Calculated results with some random noise added

approximate HSE06 run on polar orthorhombic HfO2, first-neighbour pair formed by Si at a site normally held by Hf and substitutional Y on the Hf site finished: charge-conserving binding energy for Si_Hf(0) + Y_Hf(-1) → Si_Hf–Y_Hf(-1) = 0.37 eV
approximate HSE06 run on wurtzite GaN, C on N's site next to Sn on Ga's site finished: energy released by the reaction C_N(0) + Sn_Ga(+1) → C_N–Sn_Ga(+1) = -0.25 eV
approximate HSE06 run on Al2O3 (C2/m), tin migration by the interstitial mechanism, θ-phase, charge +4 (remark: r2SCAN's barrier changed by +0.51 eV from the smaller supercell to the larger, so it may not be converged in the cell's size; In r2SCAN a form with the displaced host atom further from the guest, or the host further rearranged, lies up to 0.4 eV below the lowest compact form; The r2SCAN search in 100 sites also met a path whose top is at only about 1.6 eV) finished: kinetic barrier to long-range diffusion (along [0 0 1]) = 2.57 eV
approximate HSE06 run on β-Si3N4, substitutional Ge on the Si sublattice beside Al on the Si site finished: complex binding energy with E_F at the valence band's top = -0.02 eV
approximate HSE06 run on 4H-SiC (P63mc), Be at a site normally held by Si and F on the C sublattice side by side finished: Fermi-level-dependent binding energy at the valence band's top = 2.84 eV